Estimates from a network trained on simulations for possibly hypothetical materials (not calculations)

Compound; Functional; Remark; Electron barrier from the first layer into the second [eV]
GaN–Zn0.875Mg0.125O heterointerface, strained to In0.25Ga0.75N (0001); ML-HSE06 + SOC; this method failed a lab check; -0.1
Ga0.0625Al0.9375As–In0.375Al0.375Ga0.25P heterointerface, strained to GaP (001); ML-HSE06 + SOC; this method failed a lab check; 0.1
Ga0.875In0.125Sb–In0.4375Al0.0625Ga0.5As0.875Sb0.125 heterointerface, strained to GaSb (001); ML-HSE06 + SOC; this method failed a lab check; -0.6
In0.0625Ga0.9375As0.25Sb0.75–GaAs heterointerface, strained to GaAs (001); ML-HSE06 + SOC; this method failed a lab check; -0.1
Hg0.25Zn0.75S0.0625Te0.9375–In0.4375Al0.1875Ga0.375As0.6875Sb0.3125 heterointerface, strained to ZnTe (001); ML-HSE06 + SOC; this method failed a lab check; -0.6
AlP–AlP0.375As0.625 heterointerface, strained to GaAs (001); ML-HSE06 + SOC; this method failed a lab check; 0.3
Mg0.5Cd0.5Se–InSb0.0625As0.9375 heterointerface, strained to GaAs0.125Sb0.875 (001); ML-HSE06 + SOC; this method failed a lab check; -0.8
Al0.0625In0.9375As–InAs0.25P0.5Sb0.25 heterointerface, strained to In0.625Ga0.375Sb (001); ML-HSE06 + SOC; this method failed a lab check; 0.2
Ge0.75Si0.25–Ga0.625In0.375As heterointerface, strained to Ge (110); ML-HSE06 + SOC; this method failed a lab check; -0.2
Ga0.0625In0.9375P–Al0.6875In0.3125As heterointerface, strained to Hg0.0625Zn0.9375S (110); ML-HSE06 + SOC; this method failed a lab check; 0.1
CdTe0.0625S0.9375–Al0.1875In0.8125As heterointerface, strained to GaSb (001); ML-HSE06 + SOC; this method failed a lab check; -0.1
In0.25Al0.25Ga0.5As0.75P0.25/In0.625Ga0.375As on GaAs0.5Sb0.5(001); ML-HSE06 + SOC; this method failed a lab check; -0.6